Estimates for ideal, clean interfaces

film of MgPd(110) on Pd3Te2(010) by ML-r2SCAN+rVV10 → work of separation 1.96 J/m²
P63/mmc Ho(0001) on P4/mmm NbRu(101) by ML-r2SCAN+rVV10 → work of separation 3.6 J/m²
film of V3Si(100) on Nb3Al2C(100) by ML-r2SCAN+rVV10 → work of separation 4.17 J/m²
film of CuAl2(110) on YCu5(11-21) by ML-r2SCAN+rVV10 → work of separation 2.85 J/m²
P6/mmm NbB2(10-11) on Im-3m Na(100) by ML-r2SCAN+rVV10 → work of separation 1.17 J/m²
In(101)/InTaO4(010) (wolframite type) interface by ML-r2SCAN+rVV10 (remark: this method failed a lab check: a work of adhesion's change between two substrates) → work of separation 0.92 J/m²
film of Pd4Se(100) on FePt(001) by ML-r2SCAN+rVV10 → work of separation 4.22 J/m²
film of Pd2Ge(10-10) on HfRu(110) by ML-r2SCAN+rVV10 → work of separation 3.88 J/m²
I41/amd Sn(100) on Pnma YCuS2(100) by ML-r2SCAN+rVV10 (remark: this method failed a lab check: work of separation) → work of separation 0.49 J/m²
Pm-3m TbHg(100) on P213 PtAl(100) by ML-r2SCAN+rVV10 → work of separation 3.04 J/m²
film of NbGe2(0001) on Pt(111) by ML-r2SCAN+rVV10 → work of separation 4.52 J/m²
film of Co2FeSi(111) on NaTmS2(0001) by ML-r2SCAN+rVV10 (remark: this method failed a lab check: work of separation) → work of separation 1.03 J/m²
film of V2AlC(0001) on Ni3Si(111) by ML-r2SCAN+rVV10 → work of separation 5.5 J/m²
film of PaAs(100) on AuSn4(010) by ML-r2SCAN+rVV10 → work of separation 1.37 J/m²
film of FeSn(20-21) on ScRh3(110) by ML-r2SCAN+rVV10 → work of separation 3.2 J/m²
Ti(0001)/MgWO4(−111) (wolframite type) interface by ML-r2SCAN+rVV10 (remark: this method failed a lab check: a work of adhesion's change between two substrates) → work of separation 3.53 J/m²